Estimated by a model fitted to DFT

estimated HSE06 run on c-BN, complex of Lu on the B site and an extra, interstitial Na atom finished: binding energy of the complex formed via Lu_B(0) + Na_i(0) + e⁻ → Lu_B–Na_i(-1) = 1.15 eV
ML-HSE06 run on β-Si3N4, Ga on Si's site next to a vacancy of N finished: binding energy at E_F = the valence band's top = 2.07 eV
ML-predicted HSE06 run on hexagonal La2O3, Nb_La-N_i pair finished: binding energy (positive if they attract) (between neutral defects) = 2.24 eV
surrogate HSE06 run on monoclinic HfO2 (space group P21/c), nearest-neighbor pair of interstitial copper and a V_O vacancy (remark: shallow levels aren't counted) finished: transition level for +1/0 relative to the VBM = 4.88 eV
ML-predicted HSE06 run on monoclinic Ga2O3, Li on Ga's site next to interstitial Ga (remark: shallow levels aren't counted) finished: +3/+2 ionization level above the VBM = 0.27 eV
surrogate HSE06 run on diamond-cubic Ge (space group Fd-3m), one O atom in an interstitial position immediately neighbouring the S_Ge substitutional defect (remark: shallow levels aren't counted) finished: +2/+1 charge-state transition energy above the VBM = 0.28 eV
ML-estimated HSE06 run on zinc-blende SiGe (space group F-43m), interstitial N next to interstitial O, an ordered alloy (remark: shallow levels aren't counted) finished: transition level above valence band (+1/0) = 0.48 eV
ML-HSE06 run on HfZrO4 (space group Pc), Be_Zr-La_Zr complex, an ordered alloy finished: binding energy of the complex formed via Be_Zr(+1) + La_Zr(0) → Be_Zr–La_Zr(+1) = 1.56 eV